# Values estimated by a neural network for possibly hypothetical materials

C₁₄H₁₄OSe (space group P1̄) by ML-r2SCAN shifted to the HSE06 gap => optical anisotropy Δn in the long-wavelength limit 0.32
ZnLuRbTe₃ (space group Cmcm) by ML-r2SCAN+rVV10 shifted to the HSE06 gap => optical anisotropy Δn in the long-wavelength limit 0.178
C14H22CoCl4O12 (space group P-1) by ML-r2SCAN+rVV10 shifted to the HSE06 gap => optical anisotropy Δn in the long-wavelength limit 0.228
AsTeO₄Br (space group P1̄) by ML-r2SCAN+rVV10 shifted to the HSE06 gap => optical anisotropy Δn in the long-wavelength limit 0.203
SnPo (space group R3m) by ML-r2SCAN+rVV10 shifted to the HSE06 gap => optical anisotropy Δn in the long-wavelength limit 0.258
RaMgPS₄ClF (space group P2₁/c) by ML-r2SCAN+U shifted to the HSE06 gap => optical anisotropy Δn in the long-wavelength limit 0.122
CsCo3O(PO4)(P2O7)2 (space group Cm) by ML-r2SCAN+U shifted to the HSE06 gap => optical anisotropy Δn in the long-wavelength limit 0.36
GeS2 (space group Pca21) by ML-r2SCAN+rVV10 shifted to the HSE06 gap => optical anisotropy Δn in the long-wavelength limit 0.075